Predictions of a model fitted to DFT for materials that may not exist:

SiGe(001) covered by Pt3Ga by ML-r²SCAN → interfacial energy -0.7 J m⁻²